ML estimates.

compound; method; remark; gate electrode EWF [eV]
W3Lu gate electrode on a-Al2O3, with 4.5 interfacial O atoms per nm²; ML-r²SCAN; "a learned potential made the glass; this method failed a lab check"; 3.71
Ta3Pb on amorphous Al2O3 with 4.5 O/nm² between them; ML-r²SCAN; "a learned potential made the glass; this method failed a lab check"; 4.31
Zr3Ca on amorphous Al2O3; ML-r²SCAN; "a learned potential made the glass; this method failed a lab check"; 3.30
crystalline ScWN2 gate electrode on a-HfO2, with 7 interfacial O atoms per nm²; ML-r²SCAN; "a learned potential made the glass; this method failed a lab check"; 4.68